Estimated by a model fitted to DFT

[ML-estimated r²SCAN+rVV10] C2/m TaTe2(20-1) on Cmcm BaPd(010): work per unit area to separate the interface into two free surfaces = 1.1 J/m²
[ML-estimated r²SCAN+rVV10] orthorhombic LaOS(201) on top of tetragonal LiOH(001): work per unit area to separate the interface into two free surfaces = 0.42 J/m²
[ML-estimated r²SCAN+rVV10] Rh(111) deposited on Ti-terminated 312 MAX-type Ti3AlC2(0001) (remark: this method has passed no lab check, and failed one on pairs that react): reversible work per unit area to separate the interface into two free surfaces = 5.96 J/m²
[ML-estimated r²SCAN+rVV10] cubic CoSi(111) on top of hexagonal TiB2(0001): work per unit area to separate the interface into two free surfaces = 5.63 J/m²
[ML-estimated r²SCAN+rVV10] hexagonal Sr(10-11) on top of WC-type ZrTe(10-10): work per unit area to separate the interface into two free surfaces = 1.32 J/m²
[ML-estimated r²SCAN+rVV10] monoclinic TaSb2(001) on top of pyrite-type PdSb2(110): work per unit area to separate the interface into two free surfaces = 2.29 J/m²
[ML-estimated r²SCAN+rVV10] body-centered cubic Ta(100) on top of cubic SrHg(100): work per unit area to separate the interface into two free surfaces = 2.27 J/m²
[ML-estimated r²SCAN+rVV10] orthorhombic CoB(001) on top of body-centered cubic V(110): work per unit area to separate the interface into two free surfaces = 5.44 J/m²
[ML-estimated r²SCAN+rVV10] B2 PrHg(111) on top of cubic RuSi(110) (remark: this method failed a lab check: work of separation): work per unit area to separate the interface into two free surfaces = 3.02 J/m²
[ML-estimated r²SCAN+rVV10] SiC(110) (F-43m) on top of post-perovskite CaPtO3(110): work per unit area to separate the interface into two free surfaces = 3.94 J/m²
[ML-estimated r²SCAN+rVV10] tetragonal AgLaOS(102) on top of orthorhombic PdP2O6(010): work per unit area to separate the interface into two free surfaces = 0.91 J/m²
[ML-estimated r²SCAN+rVV10] Pd(001) deposited on rock salt-type NbC(001) (remark: this method has passed no lab check, and failed one on pairs that react): reversible work per unit area to separate the interface into two free surfaces = 3.15 J/m²
[ML-estimated r²SCAN+rVV10] cubic YNiBi(100) on top of B1 MgO(100): work per unit area to separate the interface into two free surfaces = 0.8 J/m²
[ML-estimated r²SCAN+rVV10] I-42d SiO2(100) on Fm-3m NiO(100): work per unit area to separate the interface into two free surfaces = 1.44 J/m²
[ML-estimated r²SCAN+rVV10] C2/m Sr2Ru3O10(100) on Pnma IrSi(101): work per unit area to separate the interface into two free surfaces = 1.3 J/m²
[ML-estimated r²SCAN+rVV10] cubic Fe3O4(100) on top of tetragonal ZnSnP2(100) (remark: this method failed a lab check: work of separation): work per unit area to separate the interface into two free surfaces = 0.83 J/m²
[ML-estimated r²SCAN+rVV10] cubic TiC(100) on top of tetragonal Mo3B2(100): work per unit area to separate the interface into two free surfaces = 4.31 J/m²
[ML-estimated r²SCAN+rVV10] monoclinic MoTe2(001) on top of orthorhombic Mo2C(010): work per unit area to separate the interface into two free surfaces = 1.58 J/m²
[ML-estimated r²SCAN+rVV10] hexagonal Mg(10-10) on top of tetragonal NbPd3(101): work per unit area to separate the interface into two free surfaces = 3.04 J/m²
[ML-estimated r²SCAN+rVV10] tetragonal InPS4(100) on top of wurtzite-derived Mg2PN3(100): work per unit area to separate the interface into two free surfaces = 0.49 J/m²
[ML-estimated r²SCAN+rVV10] tetragonal NbAs(101) on top of trigonal ZrSe2(0001) (remark: this method failed a lab check: work of separation): work per unit area to separate the interface into two free surfaces = 0.62 J/m²
[ML-estimated r²SCAN+rVV10] bct In(101) on top of cubic GaAs(100) (remark: this method failed a lab check: work of separation): work per unit area to separate the interface into two free surfaces = 1.19 J/m²
[ML-estimated r²SCAN+rVV10] CsCl-type TiRe(100) on top of tetragonal CuAl2(101): work per unit area to separate the interface into two free surfaces = 4.56 J/m²
[ML-estimated r²SCAN+rVV10] C2/m Ni3Sn4(001) on Pna21 BiInO3(010) (remark: this method failed a lab check: work of separation): work per unit area to separate the interface into two free surfaces = 1.2 J/m²
[ML-estimated r²SCAN+rVV10] Sc(0001) deposited on lithiophosphate-type Li3PO4(110) (remark: this method failed a lab check: a work of adhesion's change between two substrates): reversible work per unit area to separate the interface into two free surfaces = 0.91 J/m²
[ML-estimated r²SCAN+rVV10] P-6m2 TaN(11-20) on P-4m2 InGaAs2(112) [zincblende (110)] (remark: this method failed a lab check: work of separation): work per unit area to separate the interface into two free surfaces = 1.86 J/m²
[ML-estimated r²SCAN+rVV10] rhombohedral ZnPtF6(01-12) on top of rhombohedral ZnSnF6(01-12): work per unit area to separate the interface into two free surfaces = 1.04 J/m²
[ML-estimated r²SCAN+rVV10] tetragonal MoO2(101) on top of cubic ZrIr3(110): work per unit area to separate the interface into two free surfaces = 3.18 J/m²
[ML-estimated r²SCAN+rVV10] rhombohedral Ni3C(01-12) on top of fluorite-type PtIn2(111): work per unit area to separate the interface into two free surfaces = 2.79 J/m²
[ML-estimated r²SCAN+rVV10] P2/c YTaO4(010) on R-3m Bi2Te3(0001): work per unit area to separate the interface into two free surfaces = 0.27 J/m²
[ML-estimated r²SCAN+rVV10] low-BaSi2O5(100) on top of trigonal Pr2O2S(0001): work per unit area to separate the interface into two free surfaces = 0.46 J/m²
[ML-estimated r²SCAN+rVV10] face-centered cubic Rh(111) on top of cubic AlP(100) (remark: this method failed a lab check: work of separation): work per unit area to separate the interface into two free surfaces = 3.42 J/m²